crystal  space group  system  theory  remark  transition level above valence band (+1/0) [eV]
Cu2CdSnTe3S  Cm  In on the Cd site (In_Cd)  ML-r2SCAN+rVV10 with HSE06 band edges  further charges may be stable  0.67
CdWO3F2  Cmcm  Mg on the Cd site (Mg_Cd)  ML-DD-RSH-CAM  further charges may be stable  2.32
MgZn3Se4 (magnesium zinc selenide)  P-43m  Cr on the Zn site (Cr_Zn)  ML-DD-RSH-CAM  further charges may be stable  0.80
SrWO4 (strontium tungsten oxide)  I41/a  Cl on the O site (Cl_O)  ML-r2SCAN with HSE06 band edges  further charges may be stable  3.91
Sc3RhS6 (scandium rhodium sulfide)  R-3  F on the S site (F_S)  ML-r2SCAN with HSE06 band edges  further charges may be stable  1.43
CdV2O6  C2/m  N on V's site  ML-hybrid DFT (HSE06)  further charges may be stable  1.14
Al4C2SeS  I-4  F on the S site (F_S)  ML-r2SCAN with HSE06 band edges  further charges may be stable  2.23
AgIn5Se8  P-42m  interstitial H  ML-DD-RSH-CAM  further charges may be stable  1.56
Sr2Si (strontium silicide)  Pnma  Li on the Sr site (Li_Sr)  ML-hybrid DFT (HSE06)  further charges may be stable  0.01
SiC  P63mc  interstitial H  ML-hybrid DFT (HSE06)  further charges may be stable  2.06
Na2Mo2O7 (sodium molybdenum oxide)  P-1  S on the O site (S_O)  ML-hybrid DFT (HSE06)  further charges may be stable  2.01
Bi2Se2S  R3m  F on Se's site  ML-hybrid DFT (HSE06)  further charges may be stable  1.10
Ba2MgN2 (barium magnesium nitride)  I4/mmm  La on the Ba site (La_Ba)  ML-DD-RSH-CAM  further charges may be stable  1.48
Pb3ZrTi2O9 (lead zirconium titanium oxide)  Cm  Nb on the Ti site (Nb_Ti)  ML-hybrid DFT (HSE06)  further charges may be stable  3.02
Cu2InAlTe4 (copper indium aluminum telluride)  I-4  Si on the Al site (Si_Al)  ML-r2SCAN+rVV10 with HSE06 band edges  further charges may be stable  1.16
SrMgGe (strontium magnesium germanide)  Pnma  N on the Ge site (N_Ge)  ML-hybrid DFT (HSE06)  further charges may be stable  0.23
La2O2Se  P-3m1  Zr on the La site (Zr_La)  ML-r2SCAN with HSE06 band edges  further charges may be stable  2.92
SrSe (strontium selenide)  Fm-3m  Se vacancy defect (Vac_Se)  ML-hybrid DFT (HSE06)  further charges may be stable  2.56
Zn2Ge2AsP3  C2  Mn on the Zn site (Mn_Zn)  ML-r2SCAN with HSE06 band edges  further charges may be stable  0.01
BaCa4P8 (barium calcium phosphide)  C2/m  P vacancy defect (Vac_P)  ML-DD-RSH-CAM  further charges may be stable  1.90
YBS3O12  C2/c  Cl on O's site  ML-r2SCAN with HSE06 band edges  further charges may be stable  3.50
C6H4CsNO3  P21/c  C vacancy defect (Vac_C)  ML-r2SCAN+rVV10 with HSE06 band edges  further charges may be stable  0.87
ullmannite-type BiIrSe  -  F on the Se site (F_Se)  ML-DD-RSH-CAM  further charges may be stable  0.98
Sr2TeF2  I4/mmm  Eu on the Sr site (Eu_Sr)  ML-r2SCAN with HSE06 band edges  further charges may be stable  0.65